Predictions of a model fitted to DFT for possibly hypothetical materials (not simulated directly)

crystal  space group  theory  formation energy [eV per atom]
HfZrSc₂Zn₄  No. 63  ML-r2SCAN  -0.33
CuZnSnO₄  No. 74  ML-r2SCANh  -1.49
InSnAs  P4/nmm  ML-r2SCAN  -0.07
Si₂Te₂I  No. 2  ML-r2SCAN+rVV10  -0.12
Li₃MgNi₃OsO₈  No. 3  ML-r2SCAN+U  -1.77
Rb₈Ce₄TeW₃O₂₄  No. 4  ML-r2SCAN  -2.57
Ni₂Pd₉In  No. 10  ML-r2SCAN  -0.13
AgMn₂AlS₄  No. 121  ML-r2SCAN  -1.02
Cu₆C  No. 12  ML-r2SCAN  0.18
Ra₂Ge₃Sn₂  No. 2  ML-r2SCAN  -0.44
Li₃TlSe₂O₆  No. 38  ML-r2SCAN+rVV10  -1.52
C₂₀H₁₇ClV₂O₄  No. 1  ML-r2SCAN+rVV10  -0.26
TaNb₇Co₈As₈  No. 135  ML-r2SCAN  -0.47
Be₃ZnTe₂S₁₀  No. 5  ML-r2SCAN+rVV10  -0.46
RbTaCl₆  No. 15  ML-r2SCAN+rVV10  -1.91
Pb₃CrO₆  No. 36  ML-r2SCAN+U  -1.53